Rough figures, taken from calculations and perturbed at random.

For Hg₀.₀₆₂₅Zn₀.₉₃₇₅Se₀.₀₆₂₅Te₀.₉₃₇₅/CdSe, pseudomorphic on InP(110), the conduction band offset of CdSe with respect to Hg₀.₀₆₂₅Zn₀.₉₃₇₅Se₀.₀₆₂₅Te₀.₉₃₇₅ expected from approximate HSE06 + SOC is -1.16 eV.
When In₀.₀₆₂₅Al₀.₀₆₂₅Ga₀.₈₇₅Sb/AlGaSb (Al fraction 0.1875), pseudomorphic on GaSb(001) is treated with approximate HSE06 + SOC, the conduction band offset of Al₀.₁₈₇₅Ga₀.₈₁₂₅Sb with respect to In₀.₀₆₂₅Al₀.₀₆₂₅Ga₀.₈₇₅Sb is about 0.2 eV.
For InAsP (P fraction 0.375)/AlGaSb (Al fraction 0.0625), pseudomorphic on GaSb(001), we find the approximate HSE06 + SOC conduction band offset of Al₀.₀₆₂₅Ga₀.₉₃₇₅Sb with respect to InAs₀.₆₂₅P₀.₃₇₅ to be 0.4 eV.
The approximate HSE06 + SOC prediction for the conduction band offset of In₀.₄₃₇₅Ga₀.₅₆₂₅Sb with respect to In₀.₄₃₇₅Al₀.₅₆₂₅As₀.₆₂₅Sb₀.₃₇₅ of In₀.₄₃₇₅Al₀.₅₆₂₅As₀.₆₂₅Sb₀.₃₇₅/InGaSb (In fraction 0.4375), pseudomorphic on Al₀.₅Ga₀.₅Sb(001) is 0.25 eV.
Within approximate HSE06 + SOC, the conduction band offset of GaAs₀.₃₁₂₅Sb₀.₆₈₇₅ with respect to Al₀.₇₅Ga₀.₂₅As₀.₃₇₅Sb₀.₆₂₅ for Al₀.₇₅Ga₀.₂₅As₀.₃₇₅Sb₀.₆₂₅/GaAsSb (Sb fraction 0.6875), pseudomorphic on InP(001) comes to -0.48 eV.
Evaluating the conduction band offset of ZnTe with respect to CdSe for CdSe/ZnTe on ZnTe(001) with approximate HSE06 + SOC gives 1.45 eV.
Evaluating the conduction band offset of In₀.₆₂₅Al₀.₃₇₅As₀.₃₇₅P₀.₆₂₅ with respect to Al₀.₇₅Ga₀.₂₅As for Al0.75Ga0.25As/In0.625Al0.375As0.375P0.625 on GaAs(001) with approximate HSE06 + SOC gives 0.05 eV.
